At the ML-r2SCAN+rVV10 level, amorphous Co80Si20 at 2.277 g/cm³ (remark: a learned potential made the glass) shows a Young's modulus (Y) of 189 GPa.

At the ML-r2SCAN+D3 level, non-crystalline AsSe (atomic ratio As:Se = 9:91) (remark: a learned potential made the glass) shows a form. energy of 0.07 eV per atom.

At the ML-r2SCAN+rVV10 with HSE06 band edges level, SrBi2Ta2O9(100) grown on cubic BN(110) shows an E_v(SrBi2Ta2O9) - E_v(BN) of -1.04 eV.

At the ML-r2SCAN with HSE06's shift level, non-crystalline Mg–Hf–O–N (48.3 at.% Mg, 4.2 at.% Hf, 29 at.% O and 18.5 at.% N) (remark: a learned potential made the glass; this method failed a lab check) shows an estimated band gap energy by the Tauc method of 2.89 eV.

At the ML-r2SCAN level, a cubic Pt3Ge(221) slab (Pm-3m, No. 221) shows a surface energy of 1.42 J m-2.

According to ML-r2SCAN, a tetragonal Sr2NdAl4CuO10(118) slab (I-4m2, No. 119) (remark: 4f levels left out) has a VBM depth below vacuum of 3.86 eV.

At the ML-r2SCAN level, tetragonal Ta2Ti3Al2Bi (I4/mmm, No. 139) shows a modulus of rigidity of 52 GPa.

At the ML-r2SCAN+rVV10 with HSE06 band edges level, monolayer InSe on Hf(0001) (remark: this method failed a lab check) shows a Φ_Bn of 0.98 eV.

According to ML-r2SCAN, tetragonal Ni2ZnGe3 (P-4m2, No. 115) has a Drude plasma energy ħΩ_p of 6.47 eV.

At the ML model of the study of a defect (r2SCAN, against HSE06's band edges, with one trapped carrier's self-interaction removed) level, F on Te's site in MgBeTe2 (I-42d) (remark: further charges may be stable) shows a defect formation energy (DFE) with E_F at the center of the band gap, under defect-favoring growth conditions of 2.05 eV.

At the ML-r2SCAN+rVV10 with HSE06 band edges level, LiPd(10-10) on SrTiO3(110) (remark: this method failed a lab check) shows a Φ_Bn of 0.18 eV.

According to ML-r2SCAN, orthorhombic CaY2CuO5 (Pnma, No. 62) has an optical dielectric constant calculated with r2SCAN of 4.54.

According to ML-r2SCAN with HSE06 band edges, Co on Zn's site in ZnIn2Se4 (P3m1) (in the growth that favours it most) (remark: further charges may be stable) has a formation energy ΔE_f with the Fermi level at the center of the bandgap of 0.13 eV.

According to ML-HSE06+SOC, the Ga0.9375In0.0625As/Ga0.6875In0.3125As heterojunction (substrate: GaAs(001)) (remark: this method failed a lab check) has an E_c(In0.3125Ga0.6875As) - E_c(In0.0625Ga0.9375As) of -0.21 eV.

At the ML-r2SCAN level, a tetragonal CaAgSb(001) slab (I-4c2, No. 120) shows a VBM depth below vacuum of 3.44 eV.

At the ML-r2SCAN level, Sr4CuSi3N4 (R-3m) shows a bulk modulus K of 78 GPa.

According to ML-r2SCAN+rVV10 with HSE06 band edges, the Sr(111)/rhombohedral oxyfluoride-structured YOF(0001) interface has a Φ_Bn of 1.07 eV.

At the ML-r2SCAN+rVV10 level, the Sn(100)/Hf-ended orthorhombic perovskite-structured SrHfO3(101) interface (remark: this method failed a lab check) shows an interfacial work of separation of 0.74 J m-2.

At the ML-HSE06 level, a monoclinic Ba2ErCl7(101) slab (P21/c, No. 14) (from the bulk band edges) (remark: 4f levels left out) shows a VBM depth below vacuum of 8.40 eV.

At the ML-HSE06 level, P incorporated on the C sublattice in triclinic ThSi2C3 (P-1, No. 2) (remark: further charges may be stable) shows a (+/0) donor level above the valence band of 1.38 eV.

According to ML-r2SCAN, amorphous Si70Ca30 oxynitride with 36% N (remark: a learned potential made the glass) has an ε_s of 8.7.

According to ML-r2SCAN, orthorhombic Ba3La3Zn8 (Immm, No. 71) has a Drude plasma energy ħΩ_p of 2.52 eV.

At the ML-r2SCAN+rVV10 with HSE06 band edges level, CuAl2(110) on V2O5(001) (remark: this method failed a lab check) shows a Φ_Bn of 0.21 eV.

According to ML-r2SCAN+rVV10 with HSE06 band edges, the Y(0001)/ZrO2(−111) (baddeleyite type) interface has a Φ_Bn of 0.84 eV.